Estimates, from a fitted model

Columns: ML-estimated enthalpy of formation [eV/atom]; ML-estimated modulus of compression [gigapascals]
Rb4AlCd3Cl13: -1.87, 21.3
MgAs3: -0.31, 44.4
Ge0.83Sn0.17Bi2Te4: -0.23, 34.9
ZrBr4: -1.58, 10.6
Li6TiCoPd3F18: -2.66, 57
HoNi2Sr20: -0.04, 13.5
Ba3N2: -0.67, 36.7
NaMoN2: -0.60, 139